Rough figures, taken from calculations and perturbed at random

approximate HSE06 run on 4H-carborundum, defect pair of nitrogen replacing carbon and a silicon-site vacancy (N_C–V_Si) (remark: N_C–v_Si can rearrange into a lower defect; v_Si(-4) may not be converged; v_Si can rearrange into a lower defect) finished: binding energy Eb for N_C⁺ + V_Si⁴⁻ ⇌ (N_C–V_Si)³⁻ (positive = bound) = 3.45 eV
approximate HSE06 run on o-hafnium dioxide (Pca2₁, no. 29), defect pair of carbon replacing oxygen and nitrogen replacing oxygen (C_O–N_O) (remark: C_O–N_O(+5) may not be converged; the host may rearrange around C_O(+6); C_O(+6) may not be converged) finished: binding energy Eb for C_O⁶⁺ + N_O⁻ ⇌ (C_O–N_O)⁵⁺ (positive = bound) = 2.73 eV